Neural-network predictions for real and hypothetical materials (not calculations).

| Formula | Space group | Functional | Bulk modulus B_0 [GPa] |
|---|---|---|---|
| Ba2SrMg3Sn3P6 | P-42m | ML-r²SCAN+rVV10 | 47.6 |